Predictions of a model fitted to DFT for known or invented materials (not first-principles results).

ML-DD-RSH-CAM run on cadmium sulfide (P6_3mc), Li dopant on a Cd site (remark: further charges may be stable) finished: transition level ε(0/-1) measured from the VBM = 0.6 eV
ML-r²SCAN+rVV10 with HSE06 band edges run on ordered In0.875Al0.125P (F-43m), Ge dopant on a P site (remark: further charges may be stable) finished: transition level ε(0/-1) measured from the VBM = 0.3 eV
ML-HSE06 run on zincblende magnesium sulfide, Li dopant on a Mg site (remark: further charges may be stable) finished: transition level ε(0/-1) measured from the VBM = 0.9 eV
ML-r²SCAN with HSE06 band edges run on La2InN3 (C2/c), N on In's site (remark: further charges may be stable) finished: transition level ε(0/-1) measured from the VBM = 1.7 eV
ML-r²SCAN+rVV10 with HSE06 band edges run on arsenic pentoxide (Pnma), Th dopant on an As site (remark: further charges may be stable) finished: transition level ε(0/-1) measured from the VBM = 1.7 eV
ML-DD-RSH-CAM run on SrAg2GeS4 (P312), Cu dopant on a S site (remark: further charges may be stable) finished: transition level ε(0/-1) measured from the VBM = 1.6 eV
ML-r²SCAN with HSE06 band edges run on MgCN2 (R-3m), Li on Mg's site (remark: further charges may be stable) finished: transition level ε(0/-1) measured from the VBM = 0.8 eV
ML-HSE06 run on Pr2W3O12 (Pbcn), Rh dopant on an O site (remark: further charges may be stable; 4f levels left out) finished: transition level ε(0/-1) measured from the VBM = 4.0 eV
ML-HSE06 run on hafnium(IV) nitride (P2_1/m), antisite Hf on the N sublattice (remark: further charges may be stable) finished: transition level ε(0/-1) measured from the VBM = 2.0 eV
ML-HSE06 run on monoclinic samarium niobate, vacant O site (remark: further charges may be stable; 4f levels left out) finished: transition level ε(0/-1) measured from the VBM = 4.7 eV
ML-r²SCAN+rVV10 with HSE06 band edges run on GdLu3S6 (P2_1/m), Ge dopant on a Gd site (remark: further charges may be stable) finished: transition level ε(0/-1) measured from the VBM = 0.8 eV
ML-r²SCAN with HSE06 band edges run on Y2Cu2O2TeSe (P4mm), antisite Se on the Y sublattice (remark: further charges may be stable) finished: transition level ε(0/-1) measured from the VBM = 0.4 eV